These calculated values have been blurred a little, so none is exact

hafnon, HfSiO4, P in interstitial configuration carrying total charge -1 by approximate r2SCAN -> kinetic barrier to long-range diffusion (along [0 0 1]) 0.6 eV
CaF2, 0 state of the interstitial Pt atom, fluorite-type by approximate HSE06 -> migration barrier (in all three dimensions) 0.51 eV
GeO2 in P3121, Zr interstitial carrying total charge +4, α-quartz by approximate r2SCAN -> activation energy for migration (along [0 0 1]) 1.09 eV
BAs in F-43m, +1 state of Li_i, zinc-blende by approximate r2SCAN -> diffusion barrier (in all three dimensions) 1.29 eV
zircon, ZrSiO4, diffusing Mn interstitials in the 0 charge state, unpaired electrons: 3 by approximate r2SCAN -> rate-limiting migration barrier (along [0 0 1]) 0.82 eV
SiGe, ordered as zinc blende (the real alloy is random), Br in interstitial configuration in charge state -1 by approximate r2SCAN -> energy barrier for diffusion (excluding formation) (in all three dimensions) 0.74 eV
BN in F-43m, 0 state of Co atom at an interstitial site, zinc-blende, unpaired electrons: 1 by approximate r2SCAN -> kinetic barrier to long-range diffusion (in all three dimensions) 1.03 eV
Ge, Ti interstitial in charge state +1, diamond-cubic, unpaired electrons: 3 by approximate r2SCAN -> hopping barrier for long-range diffusion (in all three dimensions) 1.61 eV